# Surrogate-model predictions for real and hypothetical materials (not calculations)

When Na2Al2As2O (space group I4/mmm) is calculated with ML-r²SCAN, the me* in the ab plane is 0.23 m_e.

We ran ML-r²SCAN on Li2LaTa2O7 (space group I4/mmm) and found that its Poisson's ratio ν is 0.27.